Estimates for ideal, clean interfaces

compound & functional & remark & interface separation energy [J/m²] \\
\hline
R-3 ScCl3 (0001)/Pmc2_1 AlInN2 (110) [wurtzite (10-10)] & ML-estimated r2SCAN+rVV10 & - & 0.4 \\
Pm-3m Ti3InN(110) on Fm-3m Co2MnGa(100) & ML-estimated r2SCAN+rVV10 & - & 4.7 \\
Pm-3m Cu3Au(100) on Pnna GeAsSe(001) & ML-estimated r2SCAN+rVV10 & this method failed a lab check: work of separation & 1.1 \\
P6_3/mmc Zr (0001)/Pm-3m LiTl (111) & ML-estimated r2SCAN+rVV10 & - & 2.1 \\
P-3m1 Nd2O2Se (0001)/P-42_1m BaS3 (101) & ML-estimated r2SCAN+rVV10 & - & 0.7 \\
P6/mmm NbB2 (10-11)/P-62m Pd2Si (0001) & ML-estimated r2SCAN+rVV10 & - & 2.7 \\
Fd-3m LaRh2 (110)/P6_3/mcm Hf5Si3 (10-10) & ML-estimated r2SCAN+rVV10 & - & 5 \\
Fd-3m ZrMo2 (110)/Cmc2_1 K2Se3 (100) & ML-estimated r2SCAN+rVV10 & this method failed a lab check: work of separation & 3.3 \\
P63/mmc La(0001) on Pmn21 Cu2CdSiS4(010) & ML-estimated r2SCAN+rVV10 & this method failed a lab check: work of separation & 1.4 \\
Cmmm Nb5B6 (010)/Pm-3m PrHg (110) & ML-estimated r2SCAN+rVV10 & - & 2.9 \\
Pm-3m YbIn (110)/Immm Na2PtO2 (010) & ML-estimated r2SCAN+rVV10 & this method failed a lab check: work of separation & 1.3 \\
P63/mmc Ru(0001) on P63/mcm Hf5Al3N(0001) & ML-estimated r2SCAN+rVV10 & - & 4.7 \\
I-42m Cu2ZnGeS4 (001)/Pmc2_1 AlGaN2 (100) [wurtzite (11-20)] & ML-estimated r2SCAN+rVV10 & - & 1.5 \\
Pnma IrSi(101) on Ima2 Ca2Al2O5(110) & ML-estimated r2SCAN+rVV10 & this method failed a lab check: work of separation & 1.5 \\
Cmcm ScGe2 (021)/Immm Nb3B4 (001) & ML-estimated r2SCAN+rVV10 & - & 3.7 \\
I-42d CuBS2 (101)/Pnma BaCO3 (001) & ML-estimated r2SCAN+rVV10 & - & 0.6 \\